Estimates, from a fitted model

Columns: ML-estimated coefficient of linear thermal expansion [10⁻⁶/K]; ML-estimated Vickers hardness H_V [GPa]
PdRu2O5 [Cmcm] | 7.2 10.4
Cs3K(MoO4)2 | 32 1.61
SrGd₂Er₂S₇ | 11 3.23
HfGa4 | 15 3.06
Ge2BC | 7.5 10.8
Ta6Si | 6.5 11.1
Pt₀.₉Rh₀.₁ | 9 0.92
Be₂Si₀.₉₅Ge₀.₀₅O₄ | 5.2 15.0
Li₂Sn₂O₅ | 13 6.1
CeZnP₂ | 11 5.1
Mg₂.₉₉Ho₀.₀₁P₂ | 12 3.79
Na₀.₉₈Fe₀.₅₇Co₀.₄₃O₂ | 9 6.3
Ta₂CoAlC₂ | 8.0 7.3
Bi₂Se₂.₉₅Te₀.₀₅ | 15 1.19
Cs₃IO₅ [#130] | 31 1.58
Re₀.₈₂Cr₀.₁₈ | 7.2 8.9
Ti(TeO4)2 [P213] | 3.9 7.3
EuAsS₄ [#141] | 14 1.90
CaCu₃Ti₃.₉₁Fe₀.₀₉O₁₂ | 9 10.6
MnCu₂O₄ | 9 7.0
NaFeTiGa [#216] | 19 3.41
CaBiO₂I | 17 2.09
Rb₅CdCl₇ | 34 0.396
Si₃(EuO₃)₄ | 6.2 9.9